Approximate values from a learned model for materials that may not exist.

With ML-r2SCAN with HSE06 band edges, we obtain for VPt3/AlP(110) (remark: this method failed a lab check) a φ_Bn of 0.85 eV.
With ML-r2SCAN with HSE06 band edges, we obtain for Be5Au/GaAs(100) (remark: this method failed a lab check) a φ_Bn of 0.66 eV.
Calculations on NiZn/GaSb(110) with ML-r2SCAN with HSE06 band edges (remark: this method failed a lab check) yield a φ_Bn of 0.30 eV.
Calculations on Cr3Si/α-Ga2O3(0001) with ML-r2SCAN with HSE06 band edges (remark: this method failed a lab check) yield a φ_Bn of 0.58 eV.
Calculations on RhO2/CdTe(001) with ML-r2SCAN with HSE06 band edges (remark: this method failed a lab check) yield a φ_Bn of 0.85 eV.
With ML-r2SCAN with HSE06 band edges, we obtain for Cr3Si/β-Ga2O3(100) (remark: this method failed a lab check) a φ_Bn of 0.34 eV.
Calculations on Sc5Si3/Si(111), with H segregation with ML-r2SCAN with HSE06 band edges (remark: this method failed a lab check) yield a φ_Bn of 0.19 eV.
Calculations on HfOs/Si(100), with Ag segregation with ML-r2SCAN with HSE06 band edges (remark: this method failed a lab check) yield a φ_Bn of 0.34 eV.
Calculations on IrO2/Si(110) with ML-r2SCAN with HSE06 band edges (remark: this method failed a lab check) yield a φ_Bn of 0.46 eV.
With ML-r2SCAN with HSE06 band edges, we obtain for NiSi on 4H-SiC(000-1) (remark: this method failed a lab check) a φ_Bn of 1.70 eV.
Calculations on TaIr3/GaP(100) with ML-r2SCAN with HSE06 band edges (remark: this method failed a lab check) yield a φ_Bn of 1.04 eV.
With ML-r2SCAN with HSE06 band edges, we obtain for AuSn/InAs(100) (remark: this method failed a lab check) a φ_Bn of -0.36 eV.
Calculations on Nb on diamond(001) with ML-r2SCAN with HSE06 band edges (remark: this method failed a lab check) yield a φ_Bn of 3.95 eV.
With ML-r2SCAN with HSE06 band edges, we obtain for RhTe/GaN(10-10) (remark: this method failed a lab check) a φ_Bn of 1.40 eV.
Calculations on Ru2P/BAs(110) with ML-r2SCAN with HSE06 band edges (remark: this method failed a lab check) yield a φ_Bn of 1.39 eV.
Calculations on LuSi on InP(001) with ML-r2SCAN with HSE06 band edges (remark: this method failed a lab check) yield a φ_Bn of 0.17 eV.
Calculations on ErSi/diamond(110) with ML-r2SCAN with HSE06 band edges (remark: this method failed a lab check; 4f levels left out) yield a φ_Bn of 4.24 eV.
Calculations on PtIn2/Si(110) with ML-r2SCAN with HSE06 band edges (remark: this method failed a lab check) yield a φ_Bn of 0.69 eV.
With ML-r2SCAN with HSE06 band edges, we obtain for ScRu/GaN(10-10) (remark: this method failed a lab check) a φ_Bn of 0.83 eV.
With ML-r2SCAN with HSE06 band edges, we obtain for Zr2Pd/F-terminated diamond(110) (remark: this method failed a lab check) a φ_Bn of 0.79 eV.
Calculations on ScRu/ZnTe(110) with ML-r2SCAN with HSE06 band edges (remark: this method failed a lab check) yield a φ_Bn of 0.83 eV.
With ML-r2SCAN with HSE06 band edges, we obtain for NbH2 on Ge(111) (remark: this method failed a lab check) a φ_Bn of 0.59 eV.
With ML-r2SCAN with HSE06 band edges, we obtain for ScNi2/InP(100) (remark: this method failed a lab check) a φ_Bn of 0.15 eV.
Calculations on PtSi on Ge(110) with ML-r2SCAN with HSE06 band edges (remark: this method failed a lab check) yield a φ_Bn of 0.63 eV.
Calculations on RuSb on β-Ga2O3(-201) with ML-r2SCAN with HSE06 band edges (remark: this method failed a lab check) yield a φ_Bn of 0.97 eV.
Calculations on Pt3Pb on InGaP2(110) with ML-r2SCAN with HSE06 band edges (remark: this method failed a lab check) yield a φ_Bn of 0.95 eV.
Calculations on HfNi2Si2/GaAs(100) with ML-r2SCAN with HSE06 band edges (remark: this method failed a lab check) yield a φ_Bn of 0.71 eV.
With ML-r2SCAN with HSE06 band edges, we obtain for Ca5Ge3/AlGaN2(10-10) (remark: this method failed a lab check) a φ_Bn of 1.94 eV.
With ML-r2SCAN with HSE06 band edges, we obtain for V2B3/GaN(000-1) (remark: this method failed a lab check) a φ_Bn of 0.58 eV.
With ML-r2SCAN with HSE06 band edges, we obtain for TiRh3/CdS(0001) (remark: this method failed a lab check) a φ_Bn of -0.06 eV.
With ML-r2SCAN with HSE06 band edges, we obtain for PdH/InGaP2(001) (remark: this method failed a lab check) a φ_Bn of 0.88 eV.
Calculations on PtTe/6H-SiC(0001) with ML-r2SCAN with HSE06 band edges (remark: this method failed a lab check) yield a φ_Bn of 0.96 eV.